Estimated by a model fitted to DFT

compound; space group; system; method; remark; result
bixbyite In2O3; -; interstitial Cl directly beside the Ge-on-In substitution; ML-estimated HSE06; -; binding energy for all-neutral constituents -0.14 eV
β-Si3N4; -; substitutional Lu on the Si site immediately neighbouring a single Be interstitial; ML-HSE06; shallow levels aren't counted; energy of the +1/-1 transition above the valence band top 4.12 eV
diamond (C); -; single La atom replacing C with Sb occupying one C site as its nearest neighbour; ML-HSE06; shallow levels aren't counted; transition level above valence band (+2/+1) 1.86 eV
wurtzite AlN; -; diffusion of interstitial vanadium, singly positive; estimated r2SCAN meta-GGA; -; migration barrier 2.39 eV
germanium; -; Ti on Ge's site next to interstitial Li; surrogate HSE06; -; reaction energy gain for Ti_Ge(0) + Li_i(+1) → Ti_Ge–Li_i(+1) 0.11 eV
silicon; -; complex formed by a substitutional Se dopant and a substitutional vanadium dopant; ML-estimated HSE06 hybrid DFT; -; binding energy (positive if they attract) (between neutral defects) 1.42 eV
β-Ga2O3; -; substitutional Mn on the Ga site and one Mo atom in place of a host Ga atom side by side; ML-predicted HSE06; -; energy lowering upon pairing, Mn_Ga(-1) + Mo_Ga(+1) → Mn_Ga–Mo_Ga(0) 0.5 eV
α-quartz SiO2; P3221; interstitial Fe next to interstitial vanadium (V, which isn't a vacancy); ML-predicted HSE06 hybrid DFT; shallow levels aren't counted; E(4+/3+) - E_VBM 0.37 eV
bulk 2H-WSe2; -; B on interstitial sites in the +1 charge state; estimated r2SCAN; -; migration enthalpy 1.19 eV
litharge-type SnO; -; Cl substituting for O directly beside the O vacancy; surrogate HSE06; -; complex binding energy, Cl_O(+1) + v_O(0) → Cl_O–v_O(+1) 0.25 eV
α-GaN; -; nearest-neighbour pair of the Be-on-Ga substitution and a single Sr atom replacing Ga; ML-predicted HSE06; shallow levels aren't counted; depth of the 0/-1 level below the CBM 2.34 eV
alpha-Al2O3; R-3c; Li_Al-N_O complex; ML-HSE06; -; binding energy for Li_Al(-1) + N_O(+1) → Li_Al–N_O(0) 2.34 eV
bixbyite Sc2O3; -; Re_Sc-Mn_i complex; estimated HSE06; -; pair binding energy for a Fermi level at the conduction band's bottom 0.87 eV
ceria (CeO2); Fm-3m; nearest-neighbor pair of a H interstitial and Ti on the Ce site; surrogate HSE06; -; binding energy (positive if they attract) (between neutral defects) 0.91 eV
zinc-blende GaAs; -; complex of Se substituting for As and Ta substituting for Ga; ML-predicted HSE06; -; binding energy (attraction positive) for Se_As(+1) + Ta_Ga(+2) → Se_As–Ta_Ga(+3) -0.83 eV
zinc-blende ZnSe; -; interstitial Ru atom in the +1 charge state; ML-predicted HSE06; -; long-range migration barrier 0.82 eV
bixbyite Y2O3; -; Nb substituting for Y and one O atom in an interstitial position on neighbouring sites; surrogate HSE06; -; binding energy (positive if they attract) (Nb_Y(+2) + O_i(-2) → Nb_Y–O_i(0)) 1.52 eV
wurtzite BeO; -; substitutional bromine on the oxygen sublattice next to interstitial copper; ML-estimated HSE06; shallow levels aren't counted; ε(-1/-2) referenced to the valence band edge 8.75 eV
Hf0.5Zr0.5O2 in hafnia's polar orthorhombic form, with Hf and Zr in alternate (001) planes; -; nearest-neighbor pair of a Zr vacancy and Sr in place of one Hf atom; ML-estimated HSE06; -; pair binding energy (Sr_Hf(0) + v_Zr(0) → Sr_Hf–v_Zr(0)) 1.81 eV
InGaZnO4; P2/m; complex of Ga at an O site and Mn substituting for Zn, an ordered alloy; ML-predicted HSE06; shallow levels aren't counted; +3/+2 charge-state transition energy above the VBM 1.64 eV
HfO2; P21/c; migration of interstitial Co, monoclinic, charge +1; ML-HSE06; -; diffusion barrier 2.85 eV
monoclinic ZrO2; P21/c; Nb on Zr's site next to W on Zr's site; estimated HSE06; -; pair binding energy for a Fermi level at mid-gap -0.14 eV
BN; -; mobile interstitial Y in the +1 charge state, hexagonal; ML-estimated r2SCAN; -; hopping barrier for long-range diffusion 0.32 eV
hexagonal La2O3; P-3m1; Zr_La substitutional defect with S at a site normally held by O as its nearest neighbour; ML-HSE06; -; binding energy (positive if they attract) (S_O(+6) + Zr_La(+1) → S_O–Zr_La(+7)) 0.37 eV